Machine-learning estimates, not calculations

- tetragonal MoSi2(001)/cubic V3Si(100) stack: estimated r2SCAN+rVV10 work of separation 4.4 J/m²
- tetragonal Zr2Ni(101)/marcasite-type OsSb2(010) stack: estimated r2SCAN+rVV10 (remark: this method failed a lab check: work of separation) work of separation 3 J/m²
- A15 Nb3Au(100)/cubic Ir(100) stack: estimated r2SCAN+rVV10 work of separation 6.2 J/m²
- tetragonal Y2BiO2(103)/tetragonal ZrAl3(101) stack: estimated r2SCAN+rVV10 work of separation 2 J/m²
- tetragonal TaAs(103)/orthorhombic Cr3C2(001) stack: estimated r2SCAN+rVV10 work of separation 3.2 J/m²
- cubic ZrN(100)/cubic ScPt3(100) stack: estimated r2SCAN+rVV10 work of separation 3.5 J/m²
- Cmc21 WP2(010) on R-3m Ti8C5(01-15): estimated r2SCAN+rVV10 work of separation 3 J/m²
- trigonal CaMg2As2(10-11)/hexagonal BeO(10-10) stack: estimated r2SCAN+rVV10 work of separation 0.7 J/m²